Machine-learning estimates (not simulated directly).

Task: estimate the ML-r2SCAN with HSE06's shift result for melt-quenched amorphous Ga34Ge27Se25As14 (remark: a learned potential made the glass; this method failed a lab check).
Answer: predicted Tauc gap 0.85 eV

Task: estimate the ML-r²SCAN result for B2YLaO6 (space group No. 14) (temperature: 300).
Answer: mean lattice thermal conductivity with one isotope of each element at 300 K by the Boltzmann equation in r2SCAN 2.30 W/(m K)

Q: What does ML-r2SCAN+rVV10 with HSE06 band edges give for a film of NiAl(110) on X1 oxyorthosilicate-structured La2SiO5(−101)?
A: The electron barrier is 2.58 eV.

Q: What does ML-HSE06 give for melt-quenched amorphous Sc2O3-Al2O3 (48 mol% Al2O3, balance Sc2O3) (remark: a learned potential made the glass)?
A: The predicted gap with tail states is 5.22 eV.

Q: What does ML-r²SCAN give for a-Zr57Co22Mo12B9 (remark: a learned potential made the glass)?
A: The formation energy is -0.04 eV/atom.

Task: estimate the ML-HSE06 result for Ti3Se5 (space group P-1).
Answer: predicted band gap 0.15 eV

Task: estimate the ML-HSE06 with spin–orbit coupling result for the CdMgS (6.25% Cd)–InGaAs (43.75% In) heterointerface on a (001) InP substrate (remark: this method failed a lab check).
Answer: hole barrier from the first layer into the second -2.10 eV

Task: estimate the ML-r2SCAN+rVV10 result for ZnLaAlSe (space group No. 160).
Answer: predicted band gap 0.00 eV

Q: What does an ML model of a dielectric-dependent hybrid with spin–orbit coupling give for the KNbO3–YInO3 heterointerface on a (001) LSAT substrate (remark: this method failed a lab check)?
A: The hole barrier from the first layer into the second is -0.20 eV.

Q: What does ML-r2SCAN+rVV10 give for CsY2AsS2 (space group No. 164) (temperature: 300)?
A: The mean lattice thermal conductivity with one isotope of each element at 300 K by the Boltzmann equation in r2SCAN is 4.2 W/(m K).

Q: What does ML-r²SCAN give for the (10-10) surface of LaMg2BeP3 (space group P63/mmc)?
A: The ionization potential is 4.48 eV.

Q: What does ML-HSE06 give for CsBaCoF6 (space group No. 74)?
A: The predicted band gap is 3.95 eV.

Q: What does ML-HSE06 give for N on O's site in Sr2MgTeO6 (space group C2/m) (remark: further charges may be stable)?
A: The transition level above valence band (0/-1) is 2.27 eV.

Q: What does ML-r²SCAN give for a crystalline V3MoN4 gate on a-ZrO2, with 2 interfacial O atoms per nm² (remark: a learned potential made the glass; this method failed a lab check)?
A: The effective work function is 4.37 eV.

Q: What does ML-r²SCAN give for SiO2/HfO2 (amorphous, oxide dipole layer with Tb/Zr = 75/25) (remark: a learned potential made the glass; this method failed a lab check; the HfO2 is largely crystalline)?
A: The threshold shift is -0.332 V.

Q: What does ML-r2SCAN+rVV10 on a learned potential's paths give for migration of the As interstitial in In2SbAs (space group No. 115) (path: the easiest)?
A: The migration barrier is 0.65 eV.

Task: estimate the ML-HSE06 result for Ba2Ru3O8 (space group C2/m).
Answer: electronic permittivity 5.31

Task: estimate the ML-r2SCAN+rVV10 result for Ca2GeSe4 (space group No. 4).
Answer: mean electron effective mass 0.76 electron masses

Q: What does ML-r2SCAN with HSE06's shift give for melt-quenched amorphous Nb2O5-WO3-SnO2 (20.5 mol% WO3 and 8.5 mol% SnO2, balance Nb2O5) (remark: a learned potential made the glass; this method failed a lab check)?
A: The predicted Tauc gap is 4.05 eV.

Q: What does ML-PBEsol give for the (1 0 0) surface of ScAlO3 (space group No. 62)?
A: The surface energy is 1.69 J/m².

Q: What does ML-r²SCAN give for a film of CaGe2 on diamond(001)?
A: The interface energy is 3.82 J/m².

Task: estimate the ML model of a dielectric-dependent hybrid with spin–orbit coupling result for the β-(In0.125Ga0.875)2O3–β-AlIn0.25Ga0.75O3 heterointerface on a (−201) β-Al2O3 substrate (remark: this method failed a lab check).
Answer: hole barrier from the first layer into the second 0.20 eV

Task: estimate the ML-RPBE result for the (001) surface of W3Al2Si4 (space group C2).
Answer: adsorption energy of OH by RPBE -0.97 eV

Task: estimate the ML-r2SCAN+rVV10 result for melt-quenched amorphous SiO2-B2O3-Y2O3-ZrO2 (molar ratio 45.8:20.1:18.8:15.3) (remark: a learned potential made the glass).
Answer: density 3.53 g/cm³

Q: What does ML-r²SCAN give for Be3GaF9 (space group No. 62)?
A: The hole mass is 16.4 m_e.

Q: What does ML-r2SCAN+rVV10 with HSE06 band edges give for antifluorite Ir2P(110) on top of orthorhombic SrGd2O4(001) (remark: this method failed a lab check; 4f levels left out)?
A: The electron barrier is 2.47 eV.

Task: estimate the ML-r²SCAN result for Lu2Co3Al (space group No. 166).
Answer: bulk modulus 111 GPa

Task: estimate the ML-r²SCAN result for crystalline Hf3Ta on amorphous Al2O3 with 7 O/nm² between them (remark: a learned potential made the glass).
Answer: unrelaxed work of separation 2.31 J/m²

Q: What does ML-r²SCAN give for MgZr2ZnRu2Pt2 (space group R3)?
A: The formation energy is -0.71 eV per atom.

Task: estimate the ML-r2SCAN with HSE06 band edges result for Gd incorporated on the Ca sublattice (GdCa) in CaPdP2O7 (space group No. 74) (remark: further charges may be stable; 4f levels left out).
Answer: transition level above valence band (+1/0) 1.96 eV

Task: estimate the ML-r²SCAN result for LaBi3TeO8 (space group No. 8) (remark: without LO-TO splitting).
Answer: highest zone-center phonon frequency 680 cm⁻¹

Task: estimate the ML-r2SCAN+rVV10 result for CaPtMoO6 (space group No. 131).
Answer: formation energy -1.84 eV per atom